Rough figures, taken from calculations and perturbed at random

At the approximate HSE06 level, Hf on interstitial sites in the +4 charge state in Al2O3 (space group C2/m) (θ-phase) (remark: The lowest form distorts the whole of the smaller supercell, so paths through it had only the larger one's lighter search; In r2SCAN a form with the displaced host atom further from the guest, or the host further rearranged, lies up to 0.3 eV below the lowest compact form) shows a hopping barrier for long-range diffusion (along [0 1 0]) of 2.39 eV.
At the approximate HSE06 level, a complex of a Ba_Hf substitution and Sc at a Hf site in m-HfO2 (remark: the host may rearrange around Ba_Hf–Sc_Hf(0); the host may rearrange around Ba_Hf(0)) shows a neutral-state association energy of 0.99 eV.